Machine-learning estimates, not calculations

Compound & Functional & Remark & Interfacial work of separation [J/m2] \\
\hline
fcc Rh (111)/hexagonal AuSn (10-10) & ML-estimated r2SCAN+rVV10 & - & 2.62 \\
orthorhombic YGe (111)/hexagonal AlN (11-20) & ML-estimated r2SCAN+rVV10 & this method failed a lab check: work of separation & 1.49 \\
CuZn (110) deposited on anti-CdI2-type Nb2C (01−11) & ML-estimated r2SCAN+rVV10 & this method has passed no lab check, and failed one on pairs that react & 2.99 \\